Machine-learning estimates, not calculations

Task: estimate the surrogate HSE06 hybrid DFT result for the complex formed by a Sr dopant on an Al site and a Zn dopant on an Al site in wurtzite aluminium nitride (P6_3mc).
Answer: Eb ((Sr_Al-Zn_Al)^1- formed from Sr_Al^0 + Zn_Al^1-, positive means attraction) 0.45 eV

Task: estimate the surrogate HSE06 hybrid DFT result for the complex formed by a Pt dopant on a C site and a Cu interstitial in 4H-carborundum (P6_3mc).
Answer: Eb ((Pt_C-Cu_i)^1+ formed from Pt_C^0 + Cu_i^1+, positive means attraction) 0.79 eV

Q: What does estimated HSE06 hybrid DFT give for the complex formed by a Mg dopant on a Si site and a Cu interstitial in alpha-quartz silicon(IV) oxide (remark: shallow levels aren't counted)?
A: The trap level Et − Ev (2+/1+) is 0.37 eV.

Task: estimate the surrogate HSE06 hybrid DFT result for the complex formed by a Li dopant on a Hf site and a Fe interstitial in monoclinic hafnium(IV) oxide.
Answer: Eb ((Li_Hf-Fe_i)^3- formed from Li_Hf^3- + Fe_i^0, positive means attraction) 0.85 eV

Task: estimate the estimated HSE06 hybrid DFT result for the complex formed by a Cl interstitial and a H interstitial in diamond cubic elemental silicon (Fd-3m).
Answer: Eb ((Cl_i-H_i)^0 formed from Cl_i^1+ + H_i^1-, positive means attraction) 1.72 eV

Task: estimate the estimated HSE06 hybrid DFT result for the complex formed by an Ag dopant on a Zr site and a Sc dopant on a Zr site in m-zirconium(IV) oxide (remark: shallow levels aren't counted).
Answer: trap level Et − Ev (1-/2-) 1.28 eV

Task: estimate the ML-HSE06 hybrid DFT result for the complex formed by a Ga dopant on an O site and a Li interstitial in corundum (aluminum(III) oxide) (remark: shallow levels aren't counted).
Answer: trap depth Ec − Et (6+/4+) 6.81 eV

Q: What does estimated HSE06 hybrid DFT give for the complex formed by a K dopant on a B site and a Cr interstitial in cubic boron nitride?
A: The Eb (neutral defects, positive means attraction) is 6.47 eV.

Q: What does ML-HSE06 hybrid DFT give for the complex formed by a Be dopant on a Ga site and a Zr dopant on a Ga site in zinc-blende gallium monoarsenide (F-43m)?
A: The Eb ((Be_Ga-Zr_Ga)^0 formed from Be_Ga^1- + Zr_Ga^1+, positive means attraction) is 0.31 eV.

Task: estimate the ML-estimated r2SCAN meta-GGA result for Co migration by the interstitial mechanism in GaN (P63mc) (wurtzite, charge 0).
Answer: migration barrier 0.73 eV

Q: What does ML-estimated HSE06 hybrid DFT give for the complex formed by a Fe dopant on an In site and a Li dopant on a Zn site in indium gallium zinc oxide (InGaZnO4) (P2/m) (an ordered alloy)?
A: The Eb (neutral defects, positive means attraction) is 0.25 eV.

Q: What does ML-predicted HSE06 hybrid DFT give for the complex formed by a Mg dopant on a Si site and a Zn dopant on a Si site in β-trisilicon tetranitride?
A: The Eb ((Mg_Si-Zn_Si)^3- formed from Mg_Si^2- + Zn_Si^1-, positive means attraction) is -0.68 eV.